* stack with a mixed oxide of actinium (50%) and lanthanum (50%) between amorphous SiO2 and amorphous HfO2: ML-r2SCAN (remark: a learned potential made the glass; this method failed a lab check; the HfO2 is largely crystalline) threshold shift -0.630 V
* Ca2La3O15Sc3Sr4 [P2/c]: ML-PBEsol formation energy -3.26 eV/atom
* Br6Cs2InK [Fm-3m]: ML-r2SCAN+rVV10 mean electron effective mass 0.46 m_e
* Fm-3m TaC(100) on C2/m GaTe(20-1): ML-r2SCAN+rVV10 with HSE06 band edges (remark: this method failed a lab check) electron barrier 0.38 eV
* CoNaO2 [P63/mmc]: ML-r2SCAN, quasi-harmonic to first order mean linear thermal expansion at 300 K by r2SCAN 10.3 10⁻⁶/K
* Ca2CoNaSe4 [P-1]: ML-r2SCAN shear modulus 20.1 GPa
* Ni(111)/YPO4(100) interface: ML-r2SCAN+rVV10 with HSE06 band edges electron barrier 3.74 eV
* BeO [P63mc], S at the O position: ML-HSE06 (remark: further charges may be stable) transition level above valence band (+1/0) 1.77 eV
* La8SbTe5 [P41]: ML-r2SCAN plasma frequency 2.00 eV
* Mg2RuY2 [I4/mmm]: ML-HSE06 estimated band gap 0.00 eV
* I4Ta [C2/m]: ML-r2SCAN+rVV10 mean lattice thermal conductivity with one isotope of each element at 300 K by the Boltzmann equation in r2SCAN 1.48 W/(m K)
* amorphous Y0.7Hf0.3O1.65 on Ga2AsP: ML-r2SCAN with hybrid band edges (remark: a learned potential made the glass; this method failed a lab check) electron barrier 1.51 eV
* F-43m BP(110) on Pna21 BeSiN2(010): ML-r2SCAN+rVV10 with HSE06 band edges valence offset (film less substrate) 2.87 eV
* crystalline W3Mo/amorphous HfSiO4 stack: ML-r2SCAN (remark: a learned potential made the glass; this method failed a lab check) effective work function 4.32 eV
* Al4EuFe2O12Sr [P1]: ML-r2SCAN plasma frequency 0.59 eV
* Ca2GeS4 [P21/c]: ML-r2SCAN hole mass 1.64 m_e
* GaSi4(010) slab [Ccce]: an ML model of the study of adsorption in HSE06+D4 (starting from r2SCAN+rVV10's structures) adsorption energy of S by HSE06+D4 -0.94 eV
* Cs3O40Tl21V8 [C2/m]: ML-r2SCAN+U+rVV10 formation energy -1.63 eV/atom
* Bi3Sn2(201) slab [P4/mbm]: ML-r2SCAN surface energy 0.32 J/m2
* KMgAsO4 [Pna21], K and Mg on each other's sites, charge: 0: ML-r2SCAN energy to exchange two nearby atoms 2.31 eV
* Fm-3m Rh(110) on I-42d AgAlS2(101): ML-r2SCAN+rVV10 with HSE06 band edges (remark: this method failed a lab check) electron barrier 1.71 eV
* Ca3LaSn24Sr4 [P4/mmm]: ML-r2SCAN plasma frequency 4.52 eV
* NdCd(111) [Pm-3m]/MoSe2(0001) [P63/mmc]: ML-r2SCAN+rVV10 (remark: this method failed a lab check) work of separation 1.07 J/m²
* N4Rb2ReY [Pc]: ML-r2SCAN hole mass 4.3 m_e